Formula & Symmetry & System & Theory & Remark & Result \\
\hline
amorphous Ge13Ga8Si79 & - & - & ML-r²SCAN with HSE06's shift & a learned potential made the glass; this method failed a lab check & estimated Tauc gap 1.25 eV \\
crystalline Zr$_{3}$HfN$_{4}$ gate electrode on a-SiO$_{2}$ & - & - & ML-DFT (r2SCAN) & a learned potential made the glass & unrelaxed work of separation 1.09 J/m² \\
HfSc$_{4}$C$_{3}$Se$_{3}$ & P6$_{4}$22, No. 181 & (11$\bar{2}$0) surface & ML-DFT (r2SCAN) & - & surface energy 1.05 J/m2 \\
Ag (silver) & - & dilute limit of As doping & ML-DFT (r2SCAN) & - & heat of solution from its element 0.39 eV \\